GaGeSeS2 (space group P3) by ML-r2SCAN+rVV10 shifted to the HSE06 gap -> long-wavelength birefringence 0.21
RuAl34TiLa4 (space group Pmmn) by ML-DFT (r2SCAN) -> interband part of Im ε(ω) at a photon energy of 1.25 eV 60